Surrogate-model predictions

[ML-HSE06] 3C-SiC, Br_C-Fe_i complex: fixed-charge binding energy for Br_C(+3) + Fe_i(+1) → Br_C–Fe_i(+4) = -1.56 eV